Note: every value here is a machine-learned estimate of the named method's result; none was calculated or measured. Some random noise has been added.

The ML-r2SCAN prediction for the relaxed work of adhesion of the interface between Y(0001) and rock salt-type HfC(001) containing a sheet density of 3.7e14 P atoms per cm² (remark: not checked against measurements) is 2.1 J/m2.
For the relaxed separation work for Ir(111) on Ru-ended caesium chloride-type RuSi(111) with an amount of Cl equivalent to 0.57 ML between them (remark: this method has passed no lab check, and failed one on pairs that react), the ML-r2SCAN+rVV10 value is 0.8 J/m².
The ML-r2SCAN data give the relaxed work of separation (impurity left on the energetically preferred surface) for the AgMg(110)-on-IrO2(100) (rutile structure) interface carrying 14.2 atoms/nm² of H (remark: not checked against measurements) as about 1.9 J/m².
Our ML-r2SCAN+rVV10 estimate of the relaxed separation energy per unit area for the Pt(001)/α-cristobalite-type SiO2(101) interface with C impurities at 5.7e14 cm⁻² (remark: this method failed a lab check: a work of adhesion's change between two substrates) is 0.4 J/m2.
Estimated work of adhesion (energy per area to part the interface into relaxed surfaces, leaving the impurity where the energy is lower) for a film of Pd(111) on sinoite-type Si2N2O(110) with 7.9e14 Cr atoms per square centimetre at the interface (remark: this method failed its lab check) (ML-r2SCAN+rVV10): 2.65 J/m2.
In the case of the interface between In(101) and ZrSi2(001) (C49 structure) containing Cr at 0.55 monolayer coverage (remark: this method has passed no lab check, and failed one on pairs that react), the relaxed separation work from ML-r2SCAN+rVV10 is about 1.88 J/m².
The table lists the ML-r2SCAN interfacial work of separation for an overlayer of Fe(110) on Zr-ended ZrB2(0001) (aluminium diboride structure) with 5.8 atoms/nm² of F at the buried interface (remark: not checked against measurements) as about 1.46 J/m2.
For reference, the ML-r2SCAN+rVV10 work of adhesion (energy per area to part the interface into relaxed surfaces, leaving the impurity where the energy is lower) for the Bi(0001)/OsB2(110) (ruthenium diboride structure) interface with 9.0 S atoms per square nanometre (remark: this method has passed no lab check, and failed one on pairs that react) is about 0.7 J/m².
If you need the work of separation for a film of Al3Sc(111) on Al-ended 211 MAX-type Ta2AlC(0001) with 0.75 ML of B at the interface (remark: not checked against measurements), ML-r2SCAN gives 2.2 J/m2.
Note that the ML-r2SCAN+rVV10 relaxed film-substrate work of separation for the Co(0001)-on-rock salt-type TaN(110) interface carrying Mg at a dose of 2.8e14 cm^-2 (remark: this method has passed no lab check, and failed one on pairs that react) is about 3.1 J/m2.
If ML-r2SCAN+rVV10 is used for Cu(111)/MgF2(100) (rutile structure) with 2.4e14 B atoms per square centimetre between film and substrate (remark: this method failed a lab check: a work of adhesion's change between two substrates), the resulting work of separation (relaxed, with the impurity staying on whichever surface gives the lower energy) is 0.5 J/m².
For the relaxed separation energy per unit area of rock salt-type HfC(110) covered first with an amount of Cl equivalent to 0.86 ML and then with Li(110) (remark: this method has passed no lab check, and failed one on pairs that react), ML-r2SCAN+rVV10 yields 2.28 J/m².
In ML-r2SCAN+rVV10, the work of separation after relaxation associated with the Ag(001)/ζ-Fe2N-type W2C(111) interface after the addition of Cl at a dose of 8.2e14 cm^-2 (remark: this method has passed no lab check, and failed one on pairs that react) is 0.6 J/m2.
The work of separation after relaxation that ML-r2SCAN assigns to the Ag(001)/Ti-ended Ti5Si3(0001) (Mn5Si3 structure) interface with 13.6 atoms/nm² of F (remark: not checked against measurements) is 0.4 J/m².
Going by ML-r2SCAN+rVV10, the film-substrate work of separation (including relaxation, with the impurity remaining on the surface where it is more stable) for the Ba(110)/Zr-ended aluminium diboride-type ZrB2(0001) junction incorporating 10.6 atoms/nm² of F (remark: this method has passed no lab check, and failed one on pairs that react) should be 1.2 J/m².
